Estimated by a model fitted to DFT

ML-estimated r2SCAN+rVV10 gives HfTe2(0001) (P-3m1) with a TiAl(001) (P4/mmm) overlayer an ideal work of separation of 1.81 J m⁻².
ML-estimated r2SCAN+rVV10 gives SmRh(100) (Pm-3m) with a V6Si5(010) (Ibam) overlayer an ideal work of separation of 4.57 J m⁻².